Estimates, from a fitted model

Columns: ML-estimated highest Raman-active frequency [THz]; ML-estimated nanoindentation hardness [GPa]; ML-estimated bulk modulus [GPa]; ML-estimated volume per atom V₀ [Å³]; ML-estimated tensile modulus [GPa]
Dy6NdCoS12: 10.8 3.89 80 21.2 94
SrAgHS: 31.2 1.85 47 18.65 67
Hf0.4Zr0.6SiO4: 30.8 17.3 230 10.94 277
ZnC2S2: 47.3 2.85 26 18.21 34.0
AsCO6Sc: 41.8 5.8 90 11.89 118
Ba3MgNb2S0.01O8.99: 23.7 10.8 140 13.63 210
Tb4ErPO10: 27.0 8.6 150 13.52 167
scandium tantalate: 25.4 8.4 200 11.54 228
GeIN: 27.5 3.60 31 24.7 50
FeCs2KF6: 14.8 1.79 37 18.56 42.9
HgNa4Se2: 5.98 0.83 25 26.3 34.6
CrTe3: 6.89 1.86 39 26.8 52
In1.97Sn0.03O3: 19.7 8.7 180 12.84 172
AuTiP: 12.3 5.9 130 15.96 153
Mn2Nd3Sb3O14 (R-3m): 22.6 8.7 170 12.85 198
Li3O6N8: 54.3 0.79 21 11.27 34.6
GaAgP2S6: 17.6 2.48 32 20.8 42.7
PtBa2N2: 23.0 3.98 60 22.3 70
Mn0.4Pb0.6CO3: 43.8 2.12 80 12.30 82
RbGaH4 (Fm-3m): 55.1 0.97 10 17.28 14.6
FeHoSe3: 7.32 2.52 62 21.7 74
PdRb2I4: 5.89 0.62 10 45.3 13.0
Hf2Ho2YClO8: 23.8 8.5 140 13.75 183
Rb2LiInCl6: 9.59 0.88 22 26.4 28.6